Approximate values: calculated results with some random noise added.

For a system consisting of a defect pair of tantalum substituting for hafnium and nitrogen substituting for oxygen in ferroelectric orthorhombic HfO2 (remark: some electrons of N_O–Ta_Hf(-6) may be the host's own; N_O–Ta_Hf(-6) may not be converged; some electrons of N_O–Ta_Hf(-8) may be the host's own; N_O–Ta_Hf(-8) may not be converged), the approximate HSE06 (6-/8-) defect level above the top of the valence band is 5.6 eV.
The approximate r²SCAN data give the (+/0) defect level above the top of the valence band for a defect pair of a gallium-on-arsenic antisite defect and an arsenic-on-gallium antisite defect in zinc-blende AsGa as about 0.2 eV.
In the approximate r²SCAN description of a vacancy of N next to a vacancy of Si in beta-Si3N4 (P63/m) (remark: v_N–v_Si(-4) may not be converged; at or just beyond a band edge in HSE06), the (3-/4-) defect level above the top of the valence band is 5.45 eV.
The value we adopt for the approximate HSE06 (+/-) defect level above the top of the valence band of a defect pair of an interstitial fluorine atom and arsenic substituting for nitrogen in α-GaN (remark: the host may rearrange around As_N–F_i(+1); As_N–F_i can rearrange into a lower defect) is 1.22 eV.
The approximate PBE0 (6+/4+) defect level above the top of the valence band for a defect pair of tin substituting for hafnium and sulfur substituting for oxygen in monoclinic HfO2 (P2_1/c, No. 14) (remark: the host may rearrange around S_O–Sn_Hf(+6); S_O–Sn_Hf(+6) may not be converged; a level of S_O–Sn_Hf may be missing) is 1.03 eV.
For the (0/-) defect level above the top of the valence band for a defect pair of an oxygen vacancy and silicon substituting for hafnium in monoclinic HfO2, the approximate HSE06 value is about 4.89 eV.
In this work, the (2+/+) defect level above the top of the valence band for a defect pair of magnesium substituting for hafnium and gallium substituting for hafnium in ordered Hf0.5Zr0.5O2 (Pc, No. 7, ordered arrangement of the alloy atoms) (remark: the host may rearrange around Ga_Hf–Mg_Hf(+2); the host may rearrange around Ga_Hf–Mg_Hf(+1)) at the approximate r²SCAN level is about 0.2 eV.
